Formula & Method & Valence-band edge of Al2Ge2O7 above that of Cu3TaSe4 [eV] \\
\hline
monoclinic Al2Ge2O7 (11-1)/cubic copper tantalum selenide (100) stack & ML-r2SCAN+rVV10 with HSE06 band edges & -3.47 \\